Estimates, from a fitted model

For each compound: ML-estimated fundamental band gap [eV]; ML-estimated melting point [K]; ML-estimated Debye temperature Θ_D [kelvin]; ML-estimated highest phonon frequency [cm⁻¹]; ML-estimated relative permittivity
Ge0.14Pb0.9Se0.86S0.1 is 0.37 1100 167 135 150
Ga1.06Cu0.94S2.6 is 1.70 1200 306 403 10
NdGaSSeO is 2.31 1400 268 595 17
Sr3Fe2Al2O9 is 2.38 1800 488 795 14
RbCeCa6Si3S14 is 2.94 1600 322 577 11
K2Hg3Se4 is 1.86 940 137 220 15
PrTa2PO5 is 1.43 2100 383 819 42
LaBi2ClS4 is 1.41 1300 225 297 45
Sr2Ca2Sb2O is 1.36 1700 271 316 21
NiBr1.2F0.8 is 3.32 1100 224 415 5.3
Tl5Te6 is 0.47 650 107 143 38
C2/m Sr1.69La0.31FeSbO6 is 2.20 1800 476 747 19
Mg3ScP3 is 1.29 1700 461 362 20
Ga2Se0.49O2.51 is 3.01 1700 407 742 10
Li2Cd2Te3O12 is 3.46 1300 386 786 12
Sr3TmInO6 is 4.23 2100 380 634 17
Na0.6Li0.4CrSi2O6 is 3.77 1700 692 1062 7.4
RuS1.77O0.2 is 1.33 1700 521 507 17
Li5GaTe4 is 2.07 1100 201 356 10
Na6Ge2O7 is 4.53 1300 419 762 6.8
BaSrSeF is 2.62 1600 232 212 10
Sr4Nb2PAsO6 is 1.35 1900 357 684 25
Sm6Cd3In4Se18 is 1.81 1400 208 224 16
Rb6Ta9As2Se22S8 is 1.25 1000 160 398 16